Surrogate-model predictions

wurtzite GaN, C in place of one Ga atom paired with a Ga interstitial
functional: surrogate HSE06
remark: shallow levels aren't counted
position of the +4/+2 level above the VBM: 0.95 eV

polar orthorhombic HfO2, substitutional Si on the Hf site as a nearest neighbour of an interstitial C atom
functional: ML-estimated HSE06
remark: shallow levels aren't counted
transition level above valence band (-2/-3): 5.52 eV

4H-SiC (space group P63mc), H_Si-N_C complex
functional: ML-HSE06
remark: shallow levels aren't counted
transition level above valence band (-1/-2): 2.01 eV

Hf0.5Zr0.5O2 in hafnia's polar orthorhombic form, with Hf and Zr in alternate (001) planes, nearest-neighbor pair of Si substituting for Zr and Cu at a Hf site
functional: ML-estimated HSE06
remark: shallow levels aren't counted
thermodynamic charge transition level (-3/-5) from the valence band: 5.52 eV